(10-14) BiNa5N4 surface (R-3m)
functional: ML-RPBE
RPBE-calculated hydrogen adsorption energy ΔE_H*: -0.30 eV

(203) La6Mg5ZnOs6Rh3 surface (P4mm)
functional: ML-RPBE
adsorption energy of CO calculated with the RPBE functional: -2.20 eV